Machine-learning estimates, not calculations

α-Al2O3, Fe_Al–W_Al by ML-estimated HSE06 → association energy ((Fe_Al-W_Al)^{2-} from Fe_Al^{-} + W_Al^{-}, energy cost of separating the pair) 0.35 eV
monoclinic ZrO2, Be_i–F_i by ML-estimated HSE06 → association energy (E_F at the CBM, energy cost of separating the pair) 0.16 eV